Surrogate-model predictions

Compound  Symmetry  System  Functional  Result
4H-SiC  -  Cr_i-H_i complex  ML-HSE06  energy gain upon Cr_i(+1) + H_i(+1) → Cr_i–H_i(+2) 0.27 eV
diamond cubic Si  Fd-3m  Zn on Si's site next to interstitial vanadium (V, which isn't a vacancy)  surrogate DFT-HSE06  binding energy of the complex for Fermi energy at the valence band edge (isolated defects minus complex) 1.64 eV
monoclinic ZrO2  -  complex of fluorine replacing an oxygen atom and tungsten substituting for zirconium  ML-HSE06  binding energy (positive if they attract) (Fermi level at the host's own trapped hole's level) -0.38 eV
hexagonal La2O3  -  1NN complex of interstitial Cl with the As-on-O substitution  surrogate HSE06  binding energy of the +1 complex 1.13 eV
CuAu-I ordered InGaAs2  -  1NN complex of the Nb_In substitutional defect with the Cl_i defect, an ordered alloy  surrogate HSE06  binding energy of the complex formed via Nb_In(0) + Cl_i(-1) → Nb_In–Cl_i(-1) 0.59 eV
α-CaF2  -  molybdenum substituting for calcium paired with a missing fluorine atom  ML-predicted HSE06  binding energy of the complex formed via Mo_Ca(+1) + v_F(+1) → Mo_Ca–v_F(+2) -0.35 eV
wurtzite AlN  -  interstitial Na immediately neighbouring a vacancy left by a missing Al atom  surrogate HSE06  energy lowering upon pairing, v_Al(0) + Na_i(+1) → v_Al–Na_i(+1) 1.36 eV
beta-Ga2O3  C2/m  Sn on Ga's site next to interstitial vanadium (V, which isn't a vacancy)  ML-predicted HSE  Eb for neutral pair from neutral constituents (positive if bound) 0.07 eV
β-Si3N4  -  K_Si substitutional defect directly beside the Li_i defect  ML-HSE06  neutral-state association energy 5.52 eV
hafnon (HfSiO4)  -  B_Si-W_Hf pair  surrogate HSE06  binding energy (attraction positive) for B_Si(-1) + W_Hf(+2) → B_Si–W_Hf(+1) 1.08 eV
wurtzite ZnO  -  Al substituting for Zn paired with a single Ti atom replacing Zn at nearest-neighbour distance  ML-predicted HSE06  binding energy (positive if they attract) (Al_Zn(+1) + Ti_Zn(+2) → Al_Zn–Ti_Zn(+3)) -0.92 eV
zinc-blende ZnSe  -  Zr substituting for Zn immediately neighbouring Si occupying one Se site  surrogate HSE06  complex binding energy with E_F at the valence band's top 0.16 eV